A fitted model's guesses for possibly hypothetical materials (not calculations).

[ML-r²SCAN+rVV10] NiAsSe₃ in bilayer form (remark: this method failed a lab check): work of separation = 0.311 J/m²
[ML-r²SCAN+rVV10] bilayer TcBr3 (remark: this method failed a lab check): work of separation = 0.226 J/m²
[ML-r²SCAN+rVV10] TiVSe₄ in bilayer form (remark: this method failed a lab check): work of separation = 0.349 J/m²
[ML-r²SCAN+rVV10] CoO(OH) in bilayer form (remark: this method failed a lab check): work of separation = 0.877 J/m²
[ML-r²SCAN+rVV10] bilayer NiBi2S4 (remark: this method failed a lab check): work of separation = 0.380 J/m²
[ML-r²SCAN+rVV10] IrSe₂ in bilayer form (remark: this method failed a lab check): work of separation = 0.612 J/m²
[ML-r²SCAN+rVV10] bilayer LiNH3Br (remark: this method failed a lab check): work of separation = 0.303 J/m²
[ML-r²SCAN+rVV10] CaVSe₃ in bilayer form (remark: this method failed a lab check): work of separation = 0.370 J/m²